ML-r2SCAN+U predicts that YCo3O6 (Immm, #71) has an average phonon frequency of 426 cm⁻¹.

ML-r²SCAN gives CsInSiO4 (C2221, #20) a frequency of the highest longitudinal optical (LO) mode at the Γ point of 1052 cm⁻¹.

ML-r²SCAN predicts that Ca2Mg3Cu4 (Cmce) has a width of the hyperbolic region of 0.00 eV.

ML-r2SCAN+rVV10 predicts that CrVAsF (Pmmn, #59) has a max. atomic moment of 3.2 Bohr magnetons.